Calculated results with some random noise added

[approximate r2SCAN] Si3N4 (P63/m), +2 state of Cr in interstitial configuration, β-phase, unpaired electrons: 4: migration barrier (along [0 0 1]) = 0.67 eV
[approximate HSE06] zinc-blende GaSb, single Zn atom replacing Ga with a vacancy on the Ga sublattice as its nearest neighbour (remark: the host may rearrange around Zn_Ga–v_Ga(0)): transition level below conduction band (0/-2) = 0.42 eV
[approximate HSE06] zinc-blende GaAs, nearest-neighbor pair of Ga in place of one As atom and Cu replacing a Ga atom (remark: Cu_Ga–Ga_As can rearrange into a lower defect): thermodynamic charge transition level (0/-1) from the valence band = 0.08 eV
[approximate HSE06] β-Ga2O3, S_O-Si_Ga pair: defect-pair binding energy for S_O(0) + Si_Ga(+1) → S_O–Si_Ga(+1) = -0.42 eV
[approximate r2SCAN] HfSiO4 (I41/amd), interstitial Ti atom with charge +4, zircon-type (remark: r2SCAN's barrier changed by +0.55 eV from the smaller supercell to the larger, so it may not be converged in the cell's size): migration energy (along [0 0 1]) = 1.12 eV
[approximate HSE06] o-HfO2 (Pca21), nearest-neighbor pair of a Ta atom occupying a Hf site and substitutional Al on the Hf sublattice (remark: some electrons of Al_Hf–Ta_Hf(-8) may be the host's own; Al_Hf–Ta_Hf(-8) may not be converged; some electrons of Ta_Hf(-5) may be the host's own; Ta_Hf(-5) may not be converged): fixed-charge binding energy (q = -8) = -0.13 eV
[approximate HSE06] silicon, Zn on Si's site next to interstitial Cr: binding energy (positive if they attract) (between neutral defects) = 2.03 eV
[approximate HSE06] wurtzite ZnO (P63mc), one Cu atom in place of a host Zn atom and the V_O defect side by side: +2/+1 level, VBM-referenced = 1.73 eV
[approximate HSE06] rutile SnO2, 1NN complex of the Ga_Sn substitutional defect with Ga on the Sn sublattice (remark: the host may rearrange around Ga_Sn–Ga_Sn(+1)): complex binding energy for total charge +1 = 0.48 eV
[approximate HSE06] wurtzite GaN (P63mc), substitutional In on the Ga site paired with Sn at a site normally held by Ga at nearest-neighbour distance: equilibrium binding energy at the valence band's top = -0.12 eV
[approximate HSE06] 4H-SiC, Ge substituting for Si next to a C atom at an interstitial site: pair binding energy (Ge_Si(0) + C_i(0) → Ge_Si–C_i(0)) = -0.63 eV
[approximate HSE06] wurtzite AlN (P63mc), Mg on Al's site next to a vacancy of N: (0/-1) level measured from the valence band maximum = 4.83 eV
[approximate HSE06] bixbyite In2O3, Ga on In's site next to interstitial O: binding energy at E_F = the conduction band's bottom = 0.33 eV
[approximate HSE06] Si2N2O (Cmc21), F on O's site next to O on N's site (remark: some electrons of O_N(-3) may be the host's own): Fermi-level-dependent binding energy at the conduction band's bottom = -0.86 eV
[approximate HSE06] HfZrO4 (Pc), Mg on Hf's site next to Mg on Hf's site, an ordered alloy (remark: Mg_Hf–Mg_Hf(-4) can rearrange into a lower defect; Mg_Hf–Mg_Hf(-4) may not be converged): charge-conserving binding energy for Mg_Hf(-2) + Mg_Hf(-2) → Mg_Hf–Mg_Hf(-4) = -0.27 eV
[approximate HSE06] monoclinic ZrO2, first-neighbour pair formed by Ge occupying one Zr site and the Ta_Zr substitutional defect: +1/-1 charge-state transition energy above the VBM = 3.84 eV
[approximate r2SCAN] ZrN, Ga_Zr–V_Zr complex, rock-salt (remark: The lowest form has the vacancy as far from the guest as the definition allows, so they may repel, and be kept together only by the definition): migration barrier (in all three dimensions) = 3.27 eV
[approximate HSE06] bixbyite Sc2O3, Zr at a site normally held by Sc immediately neighbouring the N_O substitutional defect: energy lowering upon pairing, N_O(+2) + Zr_Sc(+1) → N_O–Zr_Sc(+3) = -0.24 eV
[approximate HSE06] YOF, Ti interstitial in the +2 charge state, rhombohedral, unpaired electrons: 2 (remark: 1 of the search's elastic bands or relaxations gave no result, which could hide a lower path; r2SCAN's barrier changed by +0.44 eV from the smaller supercell to the larger, so it may not be converged in the cell's size; In r2SCAN the search met a form with two or more host atoms on other elements' sites, 3.8 eV under the path's top): rate-limiting migration barrier (within the (0 0 1) plane) = 4.45 eV
[approximate r2SCAN] Ge (Fd-3m), interstitial Co with charge +1, diamond-cubic, unpaired electrons: 2 (remark: The search reached its limit of time before it had tried every likely hop, so a lower path is likelier than usual): long-range migration barrier (in all three dimensions) = 0.86 eV
[approximate HSE06] hexagonal La2O3, H interstitial adjacent to interstitial H: thermodynamic +2/0 level above the valence band = 3.59 eV
[approximate HSE06] MgO (Fm-3m), Al on Mg's site next to Li on Mg's site: energy gain upon Al_Mg(+1) + Li_Mg(-1) → Al_Mg–Li_Mg(0) = 0.05 eV
[approximate HSE06] α-Al2O3, Hf on Al's site next to Mg on Al's site (remark: some electrons of Hf_Al(-2) may be the host's own): pair binding energy for a Fermi level at the conduction band's bottom = 0.02 eV
[approximate HSE06] bulk 2H-WSe2, Mo_W-H_i pair: binding energy of the pair in charge state +1 = -0.03 eV